Ba3O6As (Cmc21, orthorhombic) by ML-r²SCAN => mh* 5.1 m₀
Nb2HfC3 (P-3m1, trigonal) by ML-PBEsol => bulk resistivity at room temperature 22.1 μΩ cm